Hf9Zr3Mn2As14 (P3m1); ML-r2SCAN; d ln M/d ln V: 0.72
CoCuGe (P2₁/m); ML-r2SCAN; d ln M/d ln V: 3.75
Cu₉Mo₂Ir₂PdPt₄ (P3̄1m); ML-r2SCAN; d ln M/d ln V: 4.08
NiIn2GeO6 (R3); ML-r2SCAN+U; d ln M/d ln V: -0.01
Ru2CoP (P4/mmm); ML-r2SCAN; d ln M/d ln V: 1.34
Zn2VAsC4 (I-42m); ML-r2SCAN; d ln M/d ln V: 2.54
MnAl4Ga (P-1); ML-r2SCAN; d ln M/d ln V: 1.92
Co₂MnAu (P4/mmm); ML-r2SCAN; d ln M/d ln V: 0.48
Ce₄Co₄Ni₄Ir (P4̄3m); ML-r2SCAN; d ln M/d ln V: 1.68
Mn₄Fe₂AsS₄ (P3̄m1); ML-r2SCAN; d ln M/d ln V: 0.39
MnPd₆Ti₅ (P3m1); ML-r2SCAN; d ln M/d ln V: 0.90
Mo₄MnSiB₂ (I4/mcm); ML-r2SCAN; d ln M/d ln V: 1.67